# Values estimated by a neural network for materials that may not exist

## ordered Mg0.5Cd0.5SiP2 (space group I-4, tetragonal)
ML-r2SCANh results
ε(0): 10